Machine-learning estimates, not calculations

A pair made of a cadmium atom occupying an aluminum lattice site and a lithium atom occupying an aluminum lattice site (Cd_{Al}–Li_{Al}) in wurtzite aluminum nitride was studied in ML-hybrid DFT (HSE06) (remark: shallow levels aren't counted), where its transition level above valence band (+1/0) equals 0.39 eV. Within estimated hybrid DFT (HSE06), a pair made of a nitrogen atom occupying an oxygen lattice site and interstitial fluorine (N_{O}–F_{i}) in rutile germania (remark: shallow levels aren't counted) is found to have a transition level above valence band (+5/+4) of 0.07 eV. Br on As's site next to Si on B's site in cubic BAs in F-43m was studied in surrogate hybrid DFT (HSE06) (remark: shallow levels aren't counted), where its transition level above valence band (+2/+1) equals 0.54 eV. Within ML-estimated hybrid DFT (HSE06), a pair made of a fluorine atom occupying a nitrogen lattice site and interstitial lithium (F_{N}–Li_{i}) in alpha-gallium nitride (remark: shallow levels aren't counted) is found to have a transition level above valence band (+3/+1) of 1.96 eV. Sc on W's site next to interstitial Cl in 2H-WS2 in P63/mmc was studied in ML-estimated hybrid DFT (HSE06) (remark: shallow levels aren't counted), where its transition level above valence band (0/-1) equals 0.21 eV. Within ML-hybrid DFT (HSE06), a pair made of a boron atom occupying an aluminum lattice site and interstitial carbon (B_{Al}–C_{i}) in θ-aluminum oxide in C2/m, no. 12 (remark: shallow levels aren't counted) is found to have a transition level above valence band (+3/+2) of 0.2 eV. Within estimated hybrid DFT (HSE06), a pair made of interstitial iron and a silicon interstitial (Fe_{i}–Si_{i}) in diamond cubic silicon in Fd-3m, no. 227 (remark: shallow levels aren't counted) is found to have a transition level above valence band (+2/+1) of 0.15 eV. B on Y's site next to C on Y's site in cubic Y2O3 in Ia-3 was studied in ML-hybrid DFT (HSE06) (remark: shallow levels aren't counted), where its transition level above valence band (+4/+3) equals 0.22 eV. A pair made of a strontium atom occupying a hafnium lattice site and the hafnium vacancy (Sr_{Hf}–V_{Hf}) in HZO (HfZrO4) in Pc, no. 7 (ordered alloy) was studied in estimated hybrid DFT (HSE06) (remark: shallow levels aren't counted), where its transition level above valence band (0/-2) equals 1.5 eV. A pair made of a carbon atom occupying an aluminum lattice site and a gallium atom occupying an aluminum lattice site (C_{Al}–Ga_{Al}) in zincblende aluminum arsenide was studied in surrogate hybrid DFT (HSE06) (remark: shallow levels aren't counted), where its transition level above valence band (+1/0) equals 1.62 eV. A pair made of a titanium atom occupying a zinc lattice site and interstitial lithium (Ti_{Zn}–Li_{i}) in wurtzite zinc oxide was studied in ML-predicted hybrid DFT (HSE06) (remark: shallow levels aren't counted), where its transition level above valence band (+2/+1) equals 2.33 eV. Within surrogate hybrid DFT (HSE06), a pair made of a germanium atom occupying a lanthanum lattice site and a niobium atom occupying an aluminum lattice site (Ge_{La}–Nb_{Al}) in rhombohedral LAO in R-3c, no. 167 (remark: shallow levels aren't counted) is found to have a transition level above valence band (+3/+1) of 3.2 eV. Ge on Si's site next to K on Si's site in α-quartz SiO2 in P3221 was studied in ML-estimated hybrid DFT (HSE06) (remark: shallow levels aren't counted), where its transition level above valence band (+1/0) equals 1.56 eV. A pair made of a germanium atom occupying a silicon lattice site and interstitial chromium (Ge_{Si}–Cr_{i}) in 3C-silicon carbide in F-43m, no. 216 was studied in surrogate hybrid DFT (HSE06) (remark: shallow levels aren't counted), where its transition level above valence band (+2/+1) equals 1 eV. A pair made of a fluorine atom occupying a nitrogen lattice site and a rhenium atom occupying a boron lattice site (F_{N}–Re_{B}) in h-boron nitride in P6_3/mmc, no. 194 was studied in surrogate hybrid DFT (HSE06) (remark: shallow levels aren't counted), where its transition level above valence band (+3/+2) equals 0.7 eV. Within ML-predicted hybrid DFT (HSE06), a pair made of a scandium atom occupying a cerium lattice site and interstitial potassium (Sc_{Ce}–K_{i}) in fluorite cerium dioxide (remark: shallow levels aren't counted) is found to have a transition level above valence band (+1/0) of 0.77 eV.